Estimated by a model fitted to DFT

Within ML-predicted r2SCAN+rVV10, I4/mmm Tb2O2Te(103) deposited on R-3m Bi2Te3(0001) is found to have a work of separation of 0.38 J/m². Within ML-predicted r2SCAN+rVV10, Pm-3m YPd3(111) deposited on Pmmn Ag3Sn(001) is found to have a work of separation of 2.61 J/m². Within ML-predicted r2SCAN+rVV10, Pnma Ir2Si(001) deposited on R-3m NaErS2(0001) (remark: this method failed a lab check: work of separation) is found to have a work of separation of 0.67 J/m². P63/mmc Ru(0001) deposited on P-4m2 Si3Ge(110) [diamond structure (100)] was studied in ML-predicted r2SCAN+rVV10 (remark: this method failed a lab check: work of separation), where its work of separation equals 3.65 J/m². Fm-3m LiH(100) deposited on Pmn21 Ag3PS4(010) was studied in ML-predicted r2SCAN+rVV10, where its work of separation equals 0.4 J/m². Fm-3m Rh(111) deposited on P4/mmm MnAl(001) was studied in ML-predicted r2SCAN+rVV10, where its work of separation equals 5.04 J/m². Fm-3m InTe(111) deposited on P63/mcm Hf5Si3(0001) was studied in ML-predicted r2SCAN+rVV10, where its work of separation equals 3.05 J/m². P63/mmc Ti3AlC2(0001) deposited on C2/c SnNb2O6(100) was studied in ML-predicted r2SCAN+rVV10 (remark: this method failed a lab check: work of separation), where its work of separation equals 1.77 J/m². I4/mcm Zr2Ni(110) deposited on R-3m TlBiTe2(0001) was studied in ML-predicted r2SCAN+rVV10 (remark: this method failed a lab check: work of separation), where its work of separation equals 2.06 J/m². Pd(001) on Mo2C(101) (ζ-Fe2N structure) was studied in ML-predicted r2SCAN+rVV10 (remark: this method has passed no lab check, and failed one on pairs that react), where its work of separation equals 4.04 J/m². Within ML-predicted r2SCAN+rVV10, a La(001)/Ti-terminated Ti5Si3(10−11) (Mn5Si3 structure) stack (remark: this method has passed no lab check, and failed one on pairs that react) is found to have a work of separation of 2.56 J/m². Within ML-predicted r2SCAN+rVV10, Fm-3m Pt(110) deposited on P-43m Cu3NbS4(110) (remark: this method failed a lab check: work of separation) is found to have a work of separation of 2.04 J/m². Within ML-predicted r2SCAN+rVV10, a Pb(001)/Sn-terminated SrSnO3(010) (orthorhombic perovskite structure) stack (remark: this method failed a lab check: a work of adhesion's change between two substrates) is found to have a work of separation of 0.91 J/m². Cmcm TiSi2(021) on P63/mmc Ti(10-10) was studied in ML-predicted r2SCAN+rVV10, where its work of separation equals 4.09 J/m². Fm-3m Al(110) deposited on C2/m AlNbO4(001) was studied in ML-predicted r2SCAN+rVV10 (remark: this method failed a lab check: work of separation), where its work of separation equals 0.68 J/m². Within ML-predicted r2SCAN+rVV10, Pm-3m SrHg(110) deposited on Pm-3m MgPd(111) is found to have a work of separation of 2.12 J/m². Within ML-predicted r2SCAN+rVV10, Cmcm YGe(010) deposited on Im-3m Nb(100) is found to have a work of separation of 2.95 J/m². Fm-3m Co2MnSi(110) on P-4m2 HgCdTe2(001) [zincblende (100)] was studied in ML-predicted r2SCAN+rVV10 (remark: this method failed a lab check: work of separation), where its work of separation equals 1.15 J/m². Pm-3m ScAl3(110) on Pnma Cr3C2(101) was studied in ML-predicted r2SCAN+rVV10, where its work of separation equals 4.07 J/m². Within ML-predicted r2SCAN+rVV10, P63/mmc Tl(10-11) deposited on Fm-3m HfO2(111) (remark: this method failed a lab check: work of separation) is found to have a work of separation of 0.52 J/m². P42/mnm IrO2(100) deposited on P63/mmc Re(10-10) was studied in ML-predicted r2SCAN+rVV10, where its work of separation equals 4.52 J/m². P-62m Pt2Ge(10-10) on P6/mmm YbSi2(11-21) was studied in ML-predicted r2SCAN+rVV10, where its work of separation equals 3.2 J/m². Within ML-predicted r2SCAN+rVV10, I-4 Ni3P(100) deposited on Pm-3m Na3OCl(100) (remark: this method failed a lab check: work of separation) is found to have a work of separation of 1.82 J/m². Within ML-predicted r2SCAN+rVV10, P4/mbm YB4(110) deposited on P4/mmm FePd(001) is found to have a work of separation of 4.48 J/m². I-42d AgInS2(101) deposited on F-43m LiAlGe(110) was studied in ML-predicted r2SCAN+rVV10, where its work of separation equals 1.22 J/m². Within ML-predicted r2SCAN+rVV10, P4/mmm MnPd(001) deposited on R-3m Sr2NI(0001) (remark: this method failed a lab check: work of separation) is found to have a work of separation of 0.59 J/m². Within ML-predicted r2SCAN+rVV10, Fm-3m Ir(111) deposited on P6222 TaGe2(10-11) is found to have a work of separation of 4.1 J/m². Within ML-predicted r2SCAN+rVV10, a Cd(0001)/LaAlO3(11−20) (rhombohedral perovskite structure) stack (remark: this method failed a lab check: a work of adhesion's change between two substrates) is found to have a work of separation of 0.58 J/m². Fm-3m NdSe(100) deposited on F-43m CdSe(100) was studied in ML-predicted r2SCAN+rVV10 (remark: this method failed a lab check: work of separation), where its work of separation equals 1.08 J/m². Within ML-predicted r2SCAN+rVV10, R-3m RbTmO2(0001) deposited on Pnma SrHfO3(001) is found to have a work of separation of 0.29 J/m². Within ML-predicted r2SCAN+rVV10, P63/mmc MnAs(10-10) deposited on Fm-3m Pb(111) is found to have a work of separation of 0.89 J/m². Within ML-predicted r2SCAN+rVV10, Pnma SrRuO3(100) on Pnma YScO3(100) (remark: this method failed a lab check: work of separation) is found to have a work of separation of 3.3 J/m².